Machine-learning estimates, not calculations

Calculations on the P6<sub>3</sub>/mmc molybdenum diselenide (0001)/P6<sub>3</sub>/mmc InGaO<sub>3</sub>(0001) interface with ML-r2SCAN+rVV10 yield a work of separation of 0.35 J/m².
Calculations on the Fm-3m potassium chloride (100)/Pm-3m Ca<sub>3</sub>SnO(100) interface with ML-r2SCAN+rVV10 yield a work of separation of 0.4 J/m².